formula & symmetry & theory & m_h (∥ ab) [m₀] \\
\hline
tetragonal K5Na(S2O6)2Cl2 & P4/mnc & ML-r2SCAN & 16.2 \\
tetragonal In7GaN8 & P42/mnm & ML-r2SCAN & 1.08 \\
rhombohedral Cd2LuSbO6 & R-3 & ML-r2SCAN & 2.61 \\
tetragonal Cu2Os(PN)6 & I-42m & ML-r2SCAN & 1.69 \\
tetragonal Rb2NbF5Cl & I4mm & ML-r2SCAN+rVV10 & 30.5 \\
tetragonal MgCd4Te5 & I-4m2 & ML-r2SCAN+rVV10 & 0.66 \\
NiTi2GeO6 & R3 & ML-r2SCAN+U & 2.56 \\
rhombohedral AcLiSeS & R-3m & ML-r2SCAN+rVV10 & 2.01 \\
rhombohedral Ba2MnSb6O12 & R-3 & ML-r2SCAN+U & 5.1 \\
Gd2O2IF & P4mm & ML-r2SCAN+rVV10 & 0.61 \\
trigonal KScMo2O8 & P-3m1 & ML-r2SCAN & 2.58 \\
rhombohedral RbLaTeSe & R3m & ML-r2SCAN+rVV10 & 0.67 \\
CuGaGeTe4 & I-4 & ML-r2SCAN+rVV10 & 0.36 \\
NaBaBrF2 & P4mm & ML-r2SCAN & 2.36 \\
LiBaBi & P63/mmc & ML-r2SCAN+rVV10 & 0.41 \\
Cs3ScF6 & P4/mnc & ML-r2SCAN+rVV10 & 7.8 \\
tetragonal NdBi2O4Br & P4/mmm & ML-r2SCAN & 1.00 \\
tetragonal Gd2Te2O7 & P41212 & ML-r2SCAN & 7.1 \\
Na2CsBiCl6 & R3 & ML-r2SCAN+rVV10 & 11.2 \\
tetragonal NaLiBaSnS4 & I-4 & ML-r2SCAN & 1.29 \\
hexagonal SrMnH9 & P63/mmc & ML-r2SCAN & 2.47 \\
rhombohedral Ba2SrC6O6N6 & R-3 & ML-r2SCAN & 8.4 \\
rhombohedral Mn3W(AsO4)6 & R3 & ML-r2SCAN+U & 20.6 \\
tetragonal Cs2CaH4 & I4/mmm & ML-r2SCAN & 1.69 \\